Rough figures, taken from calculations and perturbed at random

GaAs, V_As–O_As complex by approximate HSE06 (remark: the host may rearrange around O_As–v_As(+2); O_As–v_As can rearrange into a lower defect; v_As can rearrange into a lower defect) → E_bind for O_As⁺¹ + V_As⁺¹ -> (O_As-V_As)⁺² (isolated defects minus complex) 0.09 eV
baddeleyite-type HfO₂, Ti_Hf–Si_Hf complex by approximate HSE06 → charge-state transition level (-1/-2) referenced to the VBM 4.78 eV
monoclinic Ga₂O₃, Hᵢ–Ti_Ga complex by approximate HSE06 → E_bind for Fermi level at the host's own trapped hole's level (isolated defects minus complex) -0.43 eV
ZnO, Na_Zn–Ga_Zn complex by approximate HSE06 (remark: a level of Na_Zn may be missing) → E_bind for neutral defects (isolated defects minus complex) 3.44 eV